Estimates from a network trained on simulations for real and hypothetical materials:

crystal & symmetry & functional & result \\
\hline
ScCoS3 & Pnma, no. 62 & ML-r2SCAN shifted to the HSE06 gap & Δn(589 nm) 0.7 \\
Cr2Ge & C2/m & ML-r2SCAN meta-GGA & DOS at E_F 0.43 per eV per atom \\
Sr8AlSnSb & I4mm, no. 107 & ML-r2SCAN meta-GGA & optical absorption per unit volume of a small spherical particle in water between 400 and 700 nm 27 μm²/μm³ \\
La2RhPt4Sb3 & I-43m, no. 217 & ML-r2SCAN meta-GGA & estimated SOC-corrected band gap 0.0 eV \\